Predictions of a model fitted to DFT for real and hypothetical materials (not calculations).

With ML-r²SCAN+rVV10, we obtain for melt-quenched amorphous MgO/B₂O₃/P₂O₅-doped GeO₂ (7.3 mol% MgO, 2.6 mol% B₂O₃ and 2.1 mol% P₂O₅) (remark: a learned potential made the glass) a mean number of nearest neighbours around a cation of 4.10.
With ML-r²SCAN+rVV10, we obtain for CaLa6Bi3Te3As (space group Cmcm) a DOS(E_F) (with SOC) of 0.367 per eV per atom.
With ML-r²SCAN+rVV10, we obtain for MgBe₂Se₃ (space group Imm2) an average phonon wavenumber of 273 cm^-1.
Calculations on MgTiAuGa (space group P1̄) with ML-r2SCAN yield a cohesion energy of 3.58 eV per atom.
Calculations on Ca₃SmEr₂Zn₂Si₅ (space group Ibam) with ML-r2SCAN yield a lowest plasmon frequency of 14.0 eV.
Calculations on ZnFe2(AsF4)2(FH)2 (space group P21/c) with ML-r²SCAN+U yield a MFA critical temperature T_c of 15.6 K.
With ML-r2SCAN, we obtain for BaSr₆Zn₉In₅Cu (space group P4/mmm) a smallest eigenvalue of the unscreened plasma frequency tensor of 2.64 eV.
With ML-r2SCAN, we obtain for Cu₅Al (space group Cmme) a CIELAB lightness L* of 87.8.
With ML-r2SCAN, we obtain for MnSi (space group C2/c) a phonon contribution to the Helmholtz free energy (T = 50 K) of 50.6 meV/atom.
Calculations on Ti₂FePdN₂Al₂ (space group P4̄m2) with ML-r2SCAN yield a r.m.s. Fermi speed of 3.48 ×10⁵ m/s.
Calculations on MgNiSi₂O₆ (space group P2₁/c) with ML-r²SCAN+U yield an electron DOS effective mass of 21.6 m₀.
With ML-r2SCAN, we obtain for BaSrCuSi (space group Amm2) a solar absorptance at zero transmittance of 56.3 %.
With ML-r²SCAN with HSE06 band edges, we obtain for the interface between AuCu₃ and 4H-SiC(0001̄) (remark: this method failed a lab check) a p-type Schottky barrier of 1.75 eV.
Calculations on Ag₆C₂S₇ (space group P4̄m2) with ML-r2SCAN yield a stiffness matrix element C66 of 12.7 GPa.
With ML-r²SCAN+rVV10, we obtain for SAt2 (space group P-3m1) a phonon contribution to the Helmholtz free energy (T = 100 K) of 6.6 meV/atom.
Calculations on Sc₃PdSiY₃ (space group P6̄) with ML-r2SCAN yield a stiffness matrix element C13 of 49 GPa.
With ML-r²SCAN+rVV10, we obtain for Na4CuPa3Te8 (space group R-3m) a total DOS at the Fermi energy of 0.464 per eV per atom.
With ML-HSE06 + SOC, we obtain for the InAlP (In content 62.5%)–MgSe heterointerface on GaAs(001) a predicted energy gap of In₀.₆₂₅Al₀.₃₇₅P of 2.24 eV.
With ML-r²SCAN+rVV10, we obtain for La₅Sn₂Sb (space group Pbam) a cell volume per atom of 33.4 Å^3/atom.
Calculations on Ti₂HfPt (space group P4₂/mmc) with ML-r2SCAN yield a v_m of 2.81 km s⁻¹.
Calculations on P₂HRuO₇ (space group P2₁/c) with ML-r²SCAN+U shifted to the HSE06 gap yield a direct absorption onset at α = 1 μm⁻¹ of 2.59 eV.
Calculations on BaAg₆Ge₂ (space group P4/mmm) with ML-r2SCAN yield a total DOS at the Fermi energy of 0.284 per eV per atom.
With ML-r²SCAN+rVV10, we obtain for Ag₂Ge₂S₅ (space group C2/m) a universal anisotropy of 3.1.
Calculations on ScTiAu₂ (space group I4/mmm) with ML-r2SCAN yield a cohesion energy of 4.49 eV per atom.
Calculations on La₃Ta₁₄Zn₁₁Cu₇ (space group P4/nmm) with ML-r2SCAN yield an ε″ (interband, 5 eV) of 8.9.
With ML-r2SCAN, we obtain for BaCdTe₂ (space group P3m1) (temp. 300 K) a median speed of heat-carrying phonons of 1.33 km s⁻¹.
Calculations on Ge₃H₁₆N₆O₂S₃ (space group C2/c) with ML-r²SCAN+rVV10 shifted to the HSE06 gap yield a long-wavelength index of refraction of 1.80.
Calculations on SrScCuSe₃ (space group Cmcm) with ML-r²SCAN + SOC yield a spin-splitting coefficient α_VB of 0.0000 eV Å.
Calculations on SrGaSnH (space group P3m1) with ML-r²SCAN shifted to the HSE06 gap yield an α_direct at λ = 589 nm of 22.3 per μm.
With ML-r2SCAN, we obtain for Tl₃Hg₃SeS (space group Pmma) an Im(ε) at 633 nm of 9.1.
Calculations on Dy3Sb5O12 (space group Pmn21) with ML-r2SCAN yield a K/G of 1.53.